The numbers that follow are not calculations or measurements: all are machine-learned estimates of what the specified method would give. Some random noise has been added.

Checked the ML-predicted HSE06 binding energy (neutral pair relative to its separate neutral parts, positive if bound) for a single Ni atom replacing Ga with a single Ag interstitial as its nearest neighbour in wurtzite GaN and got about 2.4 eV.
For a defect pair in HfO2 (Pca21) with the Au_i defect next to S at an interstitial site, ML-predicted HSE06 gives the binding energy (drop in energy from two distant neutral defects to one neutral pair) as 1.6 eV.
What does ML-predicted HSE06 give for the neutral binding energy (referenced to the two isolated neutral defects, positive if pairing is favoured) of one Nb atom in an interstitial position as a nearest neighbour of one Co atom in an interstitial position in zinc-blende CdTe? 2.3 eV.
We consider the H-on-As substitution directly beside the Ru interstitial in GaAs (F-43m), for which the ML-predicted HSE06 binding energy (cost of moving the two defects far apart, all species neutral) is about 2.56 eV.
The binding energy (drop in energy from two distant neutral defects to one neutral pair) obtained with ML-predicted HSE06 for a pair of adjacent defects in zinc-blende BAs comprising the H_i defect and one Sb atom in place of a host B atom is 0.93 eV.
[ML-predicted HSE06] The neutral complex binding energy for a vacancy on the Zr sublattice and one Ga atom in place of a host Si atom in adjacent positions in the ZrSiO4 lattice is 0.15 eV.
The ML-predicted HSE06 number for the binding energy (neutral pair relative to its separate neutral parts, positive if bound) of the 1NN complex of Mo on the Ga sublattice with Na on the Ga sublattice in Ga2O3 is about 2.6 eV.
The binding energy (separated minus paired, all defects neutral) that ML-predicted HSE06 assigns to S occupying one O site as a nearest neighbour of Ga occupying one Cu site in cuprite Cu2O is -0.1 eV.
For the pair binding energy (energy of the isolated neutral defects minus that of the neutral pair) of interstitial Ta and an empty As lattice site on neighbouring sites in In0.5Ga0.5As, with In and Ga in alternate (001) planes (the real alloy is mostly random), ML-predicted HSE06 yields 1.9 eV.
The value we adopt for the ML-predicted HSE06 binding energy (drop in energy from two distant neutral defects to one neutral pair) of the first-neighbour pair formed by Ta at a site normally held by Y and a single Nb atom replacing Y in bixbyite Y2O3 is -0.5 eV.
The pairwise binding energy that ML-predicted HSE06 assigns to an extra Au atom between lattice sites immediately neighbouring the W monovacancy in bulk 2H-WSe2 (remark: all defects neutral) is about 2.1 eV.
The table lists the ML-predicted HSE06 binding energy (neutral pair relative to its separate neutral parts, positive if bound) for W at an interstitial site and Co at an interstitial site on neighbouring sites in 4H-SiC as 2.3 eV.
Turning to interstitial Ru next to Si substituting for La in hexagonal La2O3, the ML-predicted HSE06 binding energy (energy released when two neutral defects form a neutral pair) amounts to about 0.9 eV.
In this work, the pair stabilization energy (energy saved by combining two neutral defects into a neutral complex) for the B_i defect and Au at an interstitial site in adjacent positions in the SiC (P63mc) lattice at the ML-predicted HSE06 level is about 2.0 eV.
Checked the ML-predicted HSE06 defect-pair binding energy (all species neutral, positive for attraction) for a single Te atom replacing O adjacent to substitutional Ga on the Hf site in HfSiO4 and got 3.2 eV.
